Properties predicted by machine learning for real and hypothetical materials

According to ML-DFT (r2SCAN), the lanthanum palladium vanadium oxide LaPd2VO6 in P42/nbc, #133 has an effective mass of holes of 1.7 mₑ.
At the ML-r²SCAN+rVV10 level, B16H14 in C2/c, #15 shows an electron band mass of 2.8 mₑ.
At the ML-DFT (r2SCAN) level, intermetallic Y3GaAlSn2 in Imm2, #44 shows a plasma frequency of 2.9 eV.
At the ML-BEEF-vdW, on RPBE's structures level, the (010) surface plane of samarium copper titanium oxide Sm2CuTiO6 in P21/c, #14 shows a CO adsorption energy (BEEF-vdW) of -0.6 eV.
According to ML-r²SCAN+rVV10, the (112) surface plane of cadmium tin phosphide in I-42d, #122 has a surface energy of 0.9 J m⁻².
At the ML-DFT (r2SCAN) level, the (100) surface plane of CoSi3B4C3 in P4/nmm, #129 shows a surface energy of 1.9 J m⁻².
According to an ML model of a learned potential, Ga0.43La0.38Ti0.11Mg0.08O1.515 glass has a ρ of 5.1 g cm⁻³.
According to ML-r²SCAN+rVV10, the potassium copper bismuth arsenide K4Cu2BiAs in C2/m, #12 has an electron band mass of 0.4 mₑ.
According to ML-DFT (r2SCAN), amorphous As86Ti7Sc7 oxynitride with 6% N (remark: a learned potential made the glass) has an estimated energy gap including band tails of 2.9 eV.
According to ML-r²SCAN+rVV10, In0.6Ga0.33Zr0.07O1.535 glass (remark: a learned potential made the glass) has a ρ of 6.3 g cm⁻³.
At the ML-r²SCAN+rVV10 level, the (130) surface of Rb2GeP2 in Ibam (from the bulk band edges) shows an ionization potential of 2.4 eV.
At the ML-r²SCAN+rVV10 level, tetragonal ZrO2 (001) deposited on ZnTe (100) (remark: this method failed a lab check) shows an ideal work of separation (W_sep) of 0.5 J m⁻².
At the ML-hybrid DFT (HSE06) level, Ag2VO3(OH) in P21 shows an estimated E_gap of 2.9 eV.
According to ML-DFT (r2SCAN), Ti0.45Si0.43La0.12O1.94 glass (remark: a learned potential made the glass) has an estimated energy gap including band tails of 3.1 eV.
At the ML-DFT (r2SCAN) level, the (01-18) surface of YMg2Rh4Sn in R-3m shows a surface energy of 1.5 J m⁻².
According to ML-r²SCAN with HSE06 band edges, Mg at the Y position (Mg_Y) in ScYO2Se in P21/m, #11 (in the growth that favours it most) (remark: further charges may be stable) has a ΔHf (EF = E_VBM + Eg/2) of 0.6 eV.
At the ML-r²SCAN+rVV10 with HSE06 band edges level, F at the Se position (F_Se) in LaSrAsSe in R3m, #160 (remark: further charges may be stable) shows a (+/0) CTL above the VBM of 1.3 eV.
At the ML-r²SCAN+rVV10 level, C16H13ClP2Te3 in Cc, #9 shows a ΔHf of 0.0 eV atom⁻¹.
According to ML-DD-RSH-CAM with spin-orbit coupling, C13H9BrF3N in P21/m, #11 has an estimated E_gap of 5.9 eV.
According to ML-DFT (r2SCAN), Ta2Al7Ga3Ag2 in P-4m2 has a rigidity modulus of 71 GPa.
At the ML-r²SCAN+rVV10 level, C2/c BiO2(111) on Im-3m Fe(100) (remark: this method failed a lab check) shows an ideal work of separation (W_sep) of 3.8 J m⁻².
According to an ML model of a dielectric-dependent hybrid+SOC, PbSn0.75Ti0.25O3/Sr0.5Pb0.5Hf0.5Ti0.5O3 on BiInO3(001) (remark: this method failed a lab check) has a valence band step from Sr0.5Pb0.5Hf0.5Ti0.5O3 to PbSn0.75Ti0.25O3 of -0.1 eV.
At the ML-hybrid DFT (HSE06) level, the sodium lanthanum sulfide NaLa4S5 in I4/m, #87 shows an estimated E_gap of 0.0 eV.
According to ML-DFT (r2SCAN), the WIr3/CdZnTe2 (001) contact has a γ_int of 1.6 J m⁻².
According to ML-DFT (r2SCAN), Ir4Ho3Ca2Ge4Si6 in P4/mbm, #127 has a bulk modulus B of 125 GPa.
According to ML-r²SCAN+rVV10 with HSE06 band edges, single-layer GaSe in contact with Ir (111) (remark: this method failed a lab check) has a φBn of 1.0 eV.
At the ML-r²SCAN+rVV10 level, Nd3CoGaS7 in P63 (temperature: 300) shows a κL (avg., isotopically pure, 300 K, r2SCAN-BTE) of 1.4 W/m·K.
At the ML-DFT (r2SCAN) level, intermetallic Al6AgCo5 in P31m, #157 shows an estimated E_gap of 0.0 eV.
According to an ML model of a dielectric-dependent hybrid+SOC, the interface of Ba0.5Ca0.5Hf0.25Ti0.75O3 with KTaO3, (001) orientation, at the in-plane lattice constant of PrScO3 (remark: this method failed a lab check) has a conduction band step from Ba0.5Ca0.5Hf0.25Ti0.75O3 to KTaO3 of 0.0 eV.
According to ML-DFT (r2SCAN), As22Se47Sn6Ti25 glass (remark: a learned potential made the glass) has a static relative permittivity of 21.
According to ML-r²SCAN+rVV10, francium fluoride in P63/mmc, #194 has a rigidity modulus of 10 GPa.
According to ML-r²SCAN+U, NiPdAu2O4 in C2/m has a rigidity modulus of 44 GPa.